Q: What does ML-r2SCAN with HSE06 band edges give for an As monovacancy (V_As) in LiBeAs [#129] (remark: further charges may be stable)?
A: The charge-state transition level (+1/0) referenced to the VBM is 1.37 eV.

Task: estimate the ML-r2SCAN+rVV10 with HSE06 band edges result for substitutional Cr on the Cu site (Cr_Cu) in Cu2CdGeTe3S [#8] (remark: further charges may be stable).
Answer: charge-state transition level (+1/0) referenced to the VBM 0.41 eV

Task: estimate the ML-DFT-HSE06 result for substitutional Te on the N site (Te_N) in GaN [#186] (remark: further charges may be stable).
Answer: charge-state transition level (+1/0) referenced to the VBM 3.15 eV

Q: What does ML-r2SCAN with HSE06 band edges give for substitutional Mn on the Sc site (Mn_Sc) in Sc2O3 [#206] (remark: further charges may be stable)?
A: The charge-state transition level (+1/0) referenced to the VBM is 2.32 eV.

Q: What does ML-PBE0 give for substitutional Al on the Sr site (Al_Sr) in Sr2Y2O5 [#12] (remark: further charges may be stable)?
A: The charge-state transition level (+1/0) referenced to the VBM is 4.95 eV.

Q: What does ML-r2SCAN with HSE06 band edges give for Zr vacancy in La4Zr3O12 [P1] (remark: further charges may be stable)?
A: The charge-state transition level (+1/0) referenced to the VBM is 1.40 eV.

Q: What does ML-DFT-HSE06 give for Al on the N site (Al_N) in LaAl3N4 [#152] (remark: further charges may be stable)?
A: The charge-state transition level (+1/0) referenced to the VBM is 2.50 eV.

Task: estimate the ML-r2SCAN+rVV10 with HSE06 band edges result for substitutional Y on the Hg site (Y_Hg) in HgCd2S3 [#9] (remark: further charges may be stable).
Answer: charge-state transition level (+1/0) referenced to the VBM 1.50 eV

Task: estimate the ML-DD-RSH-CAM result for an O monovacancy (V_O) in PbO2 [#14] (remark: further charges may be stable).
Answer: charge-state transition level (+1/0) referenced to the VBM 1.25 eV

Task: estimate the ML-r2SCAN with HSE06 band edges result for a native Ge interstitial (Ge_i) in GeF4 [#43] (remark: further charges may be stable).
Answer: charge-state transition level (+1/0) referenced to the VBM 5.13 eV

Q: What does ML-DFT-HSE06 give for substitutional W on the Sb site (W_Sb) in lapieite (CuNiSbS3) (remark: further charges may be stable)?
A: The charge-state transition level (+1/0) referenced to the VBM is 0.73 eV.

Task: estimate the ML-DFT-HSE06 result for substitutional Tb on the Cd site (Tb_Cd) in Ag2CdSnSe2S2 [#42] (remark: further charges may be stable; 4f levels left out).
Answer: charge-state transition level (+1/0) referenced to the VBM 0.90 eV

Q: What does ML-r2SCAN+rVV10 with HSE06 band edges give for Se on Sb's site in Rb3Sb [P63/mmc] (remark: further charges may be stable)?
A: The charge-state transition level (+1/0) referenced to the VBM is 0.59 eV.

Task: estimate the ML-DD-RSH-CAM result for Na on the S site (Na_S) in NaNbS6 [#9] (remark: further charges may be stable).
Answer: charge-state transition level (+1/0) referenced to the VBM 1.08 eV

Task: estimate the ML-DD-RSH-CAM result for Te on the Sb site (Te_Sb) in Ge4SbPTe4 [#34] (remark: further charges may be stable).
Answer: charge-state transition level (+1/0) referenced to the VBM 0.29 eV

Task: estimate the ML-r2SCAN with HSE06 band edges result for substitutional Co on the Li site (Co_Li) in cation-ordered rock-salt Li3NbO4 (remark: further charges may be stable).
Answer: charge-state transition level (+1/0) referenced to the VBM 3.95 eV

Q: What does ML-DFT-HSE06 give for substitutional Br on the Se site (Br_Se) in SrTeSe2 [#6] (remark: further charges may be stable)?
A: The charge-state transition level (+1/0) referenced to the VBM is 0.95 eV.

Q: What does ML-r2SCAN with HSE06 band edges give for a Sn monovacancy (V_Sn) in CdSnAsP [#9] (remark: further charges may be stable)?
A: The charge-state transition level (+1/0) referenced to the VBM is 0.27 eV.

Task: estimate the ML-DFT-HSE06 result for Si on In's site in AgCd2InSe4 [I-42m] (remark: further charges may be stable).
Answer: charge-state transition level (+1/0) referenced to the VBM 1.21 eV

Q: What does ML-DFT-HSE06 give for a native Sb interstitial (Sb_i) in InSbSe3 [#12] (remark: further charges may be stable)?
A: The charge-state transition level (+1/0) referenced to the VBM is 0.94 eV.

Task: estimate the ML-DFT-HSE06 result for Cr on Zn's site in Ag2ZnIn2S5 [Cm] (remark: further charges may be stable).
Answer: charge-state transition level (+1/0) referenced to the VBM 0.25 eV

Task: estimate the ML-r2SCAN+rVV10 with HSE06 band edges result for substitutional O on the P site (O_P) in Sr3P4 [#43] (remark: further charges may be stable).
Answer: charge-state transition level (+1/0) referenced to the VBM 0.52 eV

Task: estimate the ML-r2SCAN with HSE06 band edges result for substitutional Si on the Al site (Si_Al) in Al3Ag5As2N10 [#194] (remark: further charges may be stable).
Answer: charge-state transition level (+1/0) referenced to the VBM 1.59 eV

Task: estimate the ML-DFT-HSE06 result for a N monovacancy (V_N) in Hf3MoN6 [#33] (remark: further charges may be stable).
Answer: charge-state transition level (+1/0) referenced to the VBM 2.09 eV